Machine-learning estimates, not calculations

P4/mmm TiAl(001) on Pnma HfSi(110) by ML-estimated r2SCAN+rVV10 → work of separation 3.5 J/m²